Estimates for ideal, clean interfaces

C15 YPt2(110)/rhombohedral RbPrSe2(10-14) interface; estimated r2SCAN+rVV10 (remark: this method failed a lab check: work of separation); work of separation: 1.19 J m-2
V(110) on Zr-ended CaZrO3(010) (orthorhombic perovskite structure); estimated r2SCAN+rVV10 (remark: this method failed a lab check: a work of adhesion's change between two substrates); work of separation: 2.24 J m-2
cubic SrPd2(110)/orthorhombic La3TaO7(001) interface; estimated r2SCAN+rVV10 (remark: this method failed a lab check: work of separation); work of separation: 1.36 J m-2
Ca(111) on a Mo-terminated A15-type Mo3Si(110) substrate; estimated r2SCAN+rVV10 (remark: this method has passed no lab check, and failed one on pairs that react); work of separation: 2.34 J m-2
P-3m1 Sb2Te(0001) on Pm-3m ThTe(110); estimated r2SCAN+rVV10; work of separation: 1.03 J m-2
Pm-3m LaPd3(111) on F-43m ZnSe(110); estimated r2SCAN+rVV10 (remark: this method failed a lab check: work of separation); work of separation: 1.12 J m-2
cubic LiZn(100)/hexagonal BaAgP(10-10) interface; estimated r2SCAN+rVV10 (remark: this method failed a lab check: work of separation); work of separation: 1.16 J m-2
tetragonal InBi(102)/tetragonal NbPd3(112) interface; estimated r2SCAN+rVV10; work of separation: 2.03 J m-2
fcc Th(100)/cubic BeS(100) interface; estimated r2SCAN+rVV10 (remark: this method failed a lab check: work of separation); work of separation: 1.79 J m-2
monoclinic HfSe3(001)/tetragonal BiOF(001) interface; estimated r2SCAN+rVV10; work of separation: 0.31 J m-2
orthorhombic GeS(001)/orthorhombic YAlO3(100) interface; estimated r2SCAN+rVV10; work of separation: 0.6 J m-2
orthorhombic PtSi(011)/orthorhombic InGaN2(010) [wurtzite (10-10)] interface; estimated r2SCAN+rVV10 (remark: this method failed a lab check: work of separation); work of separation: 3.44 J m-2